Learned estimates of DFT results for real and hypothetical materials

Formula, Space group, System, Functional, Remark, Result
BiTaO4(110)/CaMg2Bi2(0001) heterojunction, -, -, ML-r2SCAN+rVV10 with HSE06 band edges, -, valence offset (film less substrate) -4.07 eV
Cd6In3AsP2S6, P4nc, -, ML-r2SCANh, -, static dielectric constant 9.4
TaSe3(10-1) on cubic ZnS(110), -, -, ML-r2SCAN+rVV10 with HSE06 band edges, this method failed a lab check, electron barrier 2.01 eV
TiN(001) coating on antifluorite-type Li2O(110), -, -, ML-r2SCAN+rVV10, this method failed a lab check, work of separation 1.05 J/m²
KLuCdTe3, Cmcm, -, ML-HSE06+D3, -, formation energy -1.18 eV/atom
monolayer BiOCl on Cd(10-10), -, -, ML-r2SCAN+rVV10 with HSE06 band edges, this method failed a lab check, electron barrier -0.29 eV
interface between ZrIr3 and BeTe(110), -, -, ML-r²SCAN, -, interface energy 0.79 J/m²
"InGaAs (In fraction 0.25)/ZnSeTe (Te fraction 0.3125) heterojunction, strained to InP (001)", -, -, ML-HSE06 with spin–orbit coupling, this method failed a lab check, hole barrier from the first layer into the second 0.50 eV
Sc2Zr4N3S3, C2/c, -, "ML-r2SCAN, quasi-harmonic to first order", -, mean linear thermal expansion at 300 K by r2SCAN 8.1 10⁻⁶/K
C15H10KNO5, P21, -, ML-HSE, -, estimated band gap 3.15 eV
amorphous Sr85Ga15 oxide, -, -, ML-r2SCAN+rVV10, a learned potential made the glass, Young's modulus 56 GPa
amorphous Ga49Sn25Zr17Zn9 oxide, -, -, ML-r2SCAN+rVV10, a learned potential made the glass, Young's modulus 123 GPa
Pd4InBi, C2/m, -, ML-r²SCAN, -, resistivity at 300 K 14.0 μΩ cm
SbTl(IO3)4, C2/m, -, ML-r2SCAN+rVV10, -, formation energy -0.63 eV/atom
Sr3CaMnTi3O12, Pma2, interstitial Cl, "an ML model of the study of a defect (r2SCAN, against HSE06's band edges, with one trapped carrier's self-interaction removed)", further charges may be stable, "defect's formation energy in mid-gap, under the growth that favours it 5.63 eV"
interface between RhSi and c-BN(001), -, -, ML-r2SCAN with HSE06 band edges, this method failed a lab check, electron barrier 3.16 eV
ordered Ba0.5Ca0.5O2, P-1, "(1-10) face, from the bulk band edges", ML-HSE, -, ionization potential 4.63 eV
Pt(100) on Li2Te(110), -, -, ML-r2SCAN+rVV10 with HSE06 band edges, this method failed a lab check, electron barrier 1.29 eV
interface between LaZn4 and Ge(111), -, -, ML-r²SCAN, -, interface energy 0.12 J/m²
Cmcm Zr3AlN(001) on I-42d CuAlS2(101), -, -, ML-r2SCAN+rVV10, this method failed a lab check, work of separation 1.99 J/m²
Zr2TiO6, P42/nmc, -, ML-r²SCAN, -, estimated band gap 3.45 eV
IrPd3Ge4, Pm, -, ML-r²SCAN, -, plasma frequency 3.90 eV
Nb3Sn(110) on Mg2NF(101), -, -, ML-r2SCAN+rVV10 with HSE06 band edges, this method failed a lab check, electron barrier 1.10 eV
nickel metavanadate, P21/c, -, "ML-HSE06, on the structure from r2SCAN+U", -, electronic permittivity 6.32